1. Na2PdO2 in Immm, for T = 300 K: ML-r2SCAN meta-GGA κ_L along c 7.1 W/(m·K)
2. SiW2Mn5B2 in P4/mbm: ML-r2SCAN meta-GGA spin polarization P at the Fermi energy -19 %
3. RbLiMoO4 in Cc, Cl on O's site: ML-r2SCAN with HSE06 band edges (remark: further charges may be stable) (+/0) thermodynamic transition level below the conduction band edge 2.43 eV
4. La2Ni4AuSb3 in P-4m2: ML-r2SCAN meta-GGA mean interband ε″ (800–2500 nm) 27.6
5. AuI2Pt12 in P-1: ML-r2SCAN+rVV10 vibrational free energy at 100 K 12.1 meV/atom
6. Ca4BiGd4O11 in P-1: ML-r2SCAN shifted to the HSE06 gap birefringence Δn at 589 nm 0.226
7. ZnBeSi2N4 in Cmm2: ML-r2SCAN meta-GGA density of states effective mass of holes 2.61 mₑ
8. Ba2Mn5V22Ga3B2 in Pmma: ML-r2SCAN meta-GGA electrical resistivity times electron mean free path (ρ·λ) for transport along the best axis 14.8 ×10⁻¹⁶ Ω m²
9. In0.5Al0.5Sb/In0.6875Al0.3125Sb on GaSb(001): ML-HSE06 + SOC predicted E_g(In0.5Al0.5Sb) 1.02 eV
10. Cu5ZnAu4 in P4/mmm: ML-r2SCAN meta-GGA ε″ (interband, 1 eV) 10.6
11. TiRu7O16 in Immm: ML-r2SCAN meta-GGA vibrational free energy at 298 K 53 meV/atom
12. junction between Al0.625Ga0.375As and GaAs0.125P0.875 (substrate: GaAs(001)): ML-HSE06 + SOC predicted E_g(GaAs0.125P0.875) 1.60 eV
13. Zr2CuAl in Pmma: ML-r2SCAN meta-GGA reflectivity for light of wavelength 650 nm 57.1 %
14. CsSrH3 in Pm-3m: ML-r2SCAN meta-GGA electron polaron effective mass 0.72 mₑ
15. Ag2Cr3Hf4Si3O24 in P1: ML-r2SCAN, of the electrons alone, at long wavelengths refr. index 1.94
16. film of W5Si3(100) on SrO2(001): ML-r2SCAN+rVV10 interface dipole (ID) -0.06 eV